{"formula": "rhombohedral Ti3Mo2Mg", "sg": "#161", "xc": "ML-r2SCAN", "total density of states (TDOS) at E_F [per eV per atom]": 0.9}
{"formula": "tetragonal Ba2In7V", "sg": "#115", "xc": "ML-r2SCAN", "total density of states (TDOS) at E_F [per eV per atom]": 0.33}
{"formula": "orthorhombic Ti4GaC2", "sg": "#63", "xc": "ML-r2SCAN", "total density of states (TDOS) at E_F [per eV per atom]": 0.49}
{"formula": "rhombohedral Mg7In6", "sg": "#166", "xc": "ML-r2SCAN", "total density of states (TDOS) at E_F [per eV per atom]": 0.40}
{"formula": "trigonal Sc12Ag2Ge3As2Se13", "sg": "#157", "xc": "ML-r2SCAN", "total density of states (TDOS) at E_F [per eV per atom]": 0.13}
{"formula": "tetragonal Fe4Ni6Ag15Te25O25", "sg": "#115", "xc": "ML-r2SCAN+rVV10", "total density of states (TDOS) at E_F [per eV per atom]": 0.19}
{"formula": "Zr2Ti4Be2Cu4C9", "sg": "I-4m2", "xc": "ML-r2SCAN", "total density of states (TDOS) at E_F [per eV per atom]": 0.16}
{"formula": "rhombohedral Zr3Ga8Cu", "sg": "#160", "xc": "ML-r2SCAN", "total density of states (TDOS) at E_F [per eV per atom]": 0.32}
{"formula": "orthorhombic Sc3CAs", "sg": "#62", "xc": "ML-PBEsol", "total density of states (TDOS) at E_F [per eV per atom]": 0.7}
{"formula": "orthorhombic MnIn3P3Ru2", "sg": "#65", "xc": "ML-r2SCAN", "total density of states (TDOS) at E_F [per eV per atom]": 0.30}
{"formula": "tetragonal TaAl3In8Ni3Ir", "sg": "#123", "xc": "ML-r2SCAN", "total density of states (TDOS) at E_F [per eV per atom]": 0.35}
{"formula": "tetragonal ordered MgIn0.2Ga0.8", "sg": "#123", "xc": "ML-r2SCAN", "total density of states (TDOS) at E_F [per eV per atom]": 0.34}